Q: What does ML-r²SCAN+rVV10 give for the monolayer WS2/CuZn(110) interface?
A: The ideal work of separation (unrelaxed) is 0.53 J/m^2.

Task: estimate the ML-DFT-r2SCAN result for tetragonal ordered Cd0.5Mg0.5Se2O2N2 in I-4, tetragonal.
Answer: bulk elastic modulus 13.7 GPa

Q: What does ML-r²SCAN+rVV10 give for the interface between Pt(001) and SrVO3(110) (cubic perovskite structure) (remark: this method failed a lab check)?
A: The work of separation W_sep is 1.41 J/m^2.

Q: What does ML-DFT-HSE06 give for trigonal CsNaPH in P3m1, trigonal?
A: The estimated electronic band gap is 1.99 eV.

Q: What does ML-r²SCAN on a learned potential's paths give for O migration by the vacancy mechanism in ZrO2 in P42/mnm (charge: -2, path: the easiest)?
A: The barrier height for migration is 1.11 eV.

Task: estimate the ML-DFT-r2SCAN result for MoSc on amorphous ZrO2 with 7 O/nm² between them (remark: a learned potential made the glass).
Answer: work of separation W_sep without relaxation 3.91 J/m^2

Task: estimate the ML-DFT-r2SCAN result for amorphous SiO2 with an Y3Pt overlayer (remark: a learned potential made the glass).
Answer: work of separation W_sep without relaxation 3.08 J/m^2

Task: estimate the ML-DFT-r2SCAN result for tetragonal BaAgAuSiSe4 in I-4, tetragonal.
Answer: electronic contribution to the dielectric constant from r2SCAN 7.17

Task: estimate the ML-r²SCAN+rVV10 with HSE06 band edges result for Pnma TiSi(110) on P63mc BeO(10-10) (remark: this method failed a lab check).
Answer: barrier height Φ_Bn 4.77 eV

Task: estimate the ML model of a dielectric-dependent hybrid+SOC result for the junction between LaYO3 and BaTixGe1−xO3 (x = 0.25), (001) orientation, at the in-plane lattice constant of KNbO3 (remark: this method failed a lab check).
Answer: valence band offset ΔE_v (positive if lower in the second layer) -0.13 eV

Q: What does ML-DFT-r2SCAN give for the interface between ZrZn and AlGaN2(000-1)?
A: The γ_int is -0.38 J/m^2.

Q: What does ML-r²SCAN with HSE06's shift give for melt-quenched amorphous Sb0.18Te0.42Se0.4 (remark: a learned potential made the glass; this method failed a lab check)?
A: The estimated optical band gap (Tauc) is 0.73 eV.

Task: estimate the ML-r²SCAN+rVV10 with HSE06 band edges result for orthorhombic Ag2SO4(001) on a cubic CsPbF3(100) substrate.
Answer: valence band offset ΔE_v (positive if lower in the substrate) -1.25 eV

Q: What does ML-DFT-r2SCAN give for amorphous ZrO2 with a WTi overlayer, with 2 O/nm² at the interface (remark: a learned potential made the glass; this method failed a lab check)?
A: The effective metal work function is 3.79 eV.

Q: What does ML-HSE06+D3 give for monoclinic ordered Rb0.5Na0.5AcSiSe2O2 in P2_1/c, monoclinic?
A: The ΔH_f is -2.31 eV per atom.

Task: estimate the ML-r²SCAN+rVV10 result for the interface between Sb(0001) and LiTaO3(10−10) (lithium niobate structure) (remark: this method failed a lab check).
Answer: work of separation W_sep 0.29 J/m^2

Task: estimate the ML-DFT-r2SCAN result for the (221) surface of Pd2CuGa in P4/mmm.
Answer: work function φ 4.56 eV

Task: estimate the ML-DFT-r2SCAN result for orthorhombic La8MnAl24Ga15 in Cmm2, orthorhombic.
Answer: estimated electronic band gap 0.00 eV

Q: What does ML-r²SCAN with hybrid band edges give for an amorphous Al0.5Pr0.5O1.29P0.14/GaN stack (remark: a learned potential made the glass; this method failed a lab check; 4f levels left out)?
A: The conduction band offset ΔE_c (positive if lower in the semiconductor) is 2.05 eV.

Task: estimate the ML-DFT-r2SCAN result for KRh2P2 in I4/mmm.
Answer: plasma frequency ω_p 3.66 eV

Q: What does ML-DFT-r2SCAN give for the In_Ni + Ni_In antisite pair in tetragonal InNiMn4 in P4/mmm, tetragonal (charge: 0)?
A: The antisite pair formation energy (nearby sites) is 0.68 eV.

Q: What does ML-DFT-HSE06 give for orthorhombic SrScF5 in Immm, orthorhombic?
A: The high-frequency dielectric constant ε_∞ is 2.01.

Q: What does ML-r²SCAN with HSE06 band edges give for a Sc self-interstitial (Sc_{i}) in trigonal Sc3Be2S3F7 in P-3m1, trigonal (remark: further charges may be stable)?
A: The charge-state transition level (0/+1) referenced to the VBM is 2.86 eV.

Task: estimate the ML-DFT-HSE06 result for Ti substituting for vanadium (Ti_{V}) in monoclinic RbVO(P2O7) in P2_1/c, monoclinic (remark: further charges may be stable).
Answer: charge-state transition level (0/+1) referenced to the VBM 1.13 eV